Formula, Space group, System, Theory, Remark, Result
CaTiN2, P4/nmm, (001) surface, ML-r2SCAN+rVV10, -, VBM depth below vacuum 3.2 eV
Na2MnNpSe4, C2, temperature: 300, ML-r²SCAN, -, "average LTC at room temperature excluding isotope scattering, from r2SCAN Boltzmann transport calculations 1.4 W m-1 K-1"
amorphous Si0.07B0.78P0.15, -, -, ML-r²SCAN, a learned potential made the glass, formation energy 0.0 eV per atom
Co(0001)/MgO(001), -, -, ML-r2SCAN+rVV10 with HSE06 band edges, -, n-type Schottky barrier 3.6 eV